Estimates from a network trained on simulations (not first-principles results).

Fm-3m Ag(111) on P21/c CaTiSiO5(100) by ML-r2SCAN+rVV10 with HSE06 band edges (remark: this method failed a lab check) => hole injection barrier 4.2 eV
LiTe2 (space group Pa-3) by ML-r²SCAN => ε2^inter(1.25 eV) 5.5
monoclinic Ba3As14 (space group P2_1/c), Sn substitutional on As (SnAs), in the growth that favours it most by ML-r2SCAN+rVV10 with HSE06 band edges (remark: further charges may be stable) => energy of formation for net charge -1 with the electron chemical potential at the VBM 1.6 eV
YSF (space group P4/nmm) by ML-r²SCAN => n 2.3
trigonal SrCaAg2Bi2 (space group P3m1) by ML-r2SCAN+rVV10 => stiffness matrix element C13 22 GPa
triclinic CsH2PO3Se (space group P1) by ML-r2SCAN + SOC => r2SCAN-calculated gap including spin-orbit effects 4.3 eV
hexagonal YNb2Cu9 (space group P6_3/mmc) by ML-r²SCAN => λ × ρ0 16 ×10⁻¹⁶ Ω m²
Ti4Pt5Al (space group P4/mmm) by ML-r²SCAN => Re(ε) at 633 nm -3